Rough figures, taken from calculations and perturbed at random

monoclinic hafnium oxide, N(O)–Ti(Hf) center | approximate HSE06 hybrid DFT | pairing energy (neutral defects, isolated defects minus complex): 0.58 eV